1. Ga2TiZr3 (P4/mmm): ML-r²SCAN modulus of rigidity (G) 45 GPa
2. amorphous Sc36Sb34Al30 oxide: an ML model of a learned potential density 4.0 g/cm^3
3. β-AlGaO3/β-AlIn0.25Ga0.75O3 heterostructure, coherently strained to (010)-oriented β-Ga2O3: an ML model of a dielectric-dependent hybrid+SOC (remark: this method failed a lab check) VBO (β-AlGaO3 relative to β-AlIn0.25Ga0.75O3) 0.1 eV
4. cubic NaCl(100) covered by tetragonal V3B2(100): ML-r2SCAN+rVV10 with HSE06 band edges (remark: this method failed a lab check) Schottky barrier Φn 1.2 eV
5. glassy SiO2–Al2O3 (86.4 mol% SiO2, 13.6 mol% Al2O3): ML-r2SCAN with HSE06's shift (remark: a learned potential made the glass; this method failed a lab check) predicted optical gap E_opt from Tauc extrapolation 6.8 eV
6. Ga2AsSb(110) covered by TiAl3: ML-r2SCAN with HSE06 band edges (remark: this method failed a lab check) Schottky barrier Φn 0.0 eV
7. Fm-3m PbF2(111) on R-3 In6WO12(0001): ML-r2SCAN+rVV10 with HSE06 band edges VBO (PbF2 relative to In6WO12) 0.0 eV
8. Pnma Ru4Si3(001) on Fm-3m ZrO2(111): ML-r2SCAN+rVV10 (remark: this method failed a lab check) work of separation 1.3 J m-2
9. Au3Ta4 (Cm): ML-r²SCAN ΔHf -0.1 eV atom⁻¹
10. PtGe2 on CdS(10-10): ML-r²SCAN interfacial energy 0.8 J m-2
11. P42/mnm MoO2(100) on Fm-3m SnTe(100): ML-r2SCAN+rVV10 (remark: this method failed a lab check) work of separation 0.5 J m-2
12. face-centered tetragonal In, isolated Hf impurity: ML-r²SCAN heat of solution with respect to the pure elemental solute 0.1 eV